Predictions of a model fitted to DFT for real and hypothetical materials

[ML-r2SCAN with HSE06 band edges] triclinic Y4Hf3S12 (P-1), interstitial hafnium (remark: further charges may be stable): acceptor ionization energy (1-/0) = 2.58 eV
[ML-r2SCAN with HSE06 band edges] ZnAlAsS (R3m), Pt on Zn's site (remark: further charges may be stable): acceptor ionization energy (1-/0) = 1.15 eV
[ML-r2SCAN+rVV10 with HSE06 band edges] monoclinic Ba3In2P4 (C2/c), interstitial phosphorus (remark: further charges may be stable): acceptor ionization energy (1-/0) = 0.76 eV
[ML-HSE06] hexagonal Al4SiC4, substitutional chromium impurity at the silicon site (remark: further charges may be stable): acceptor ionization energy (1-/0) = 1.27 eV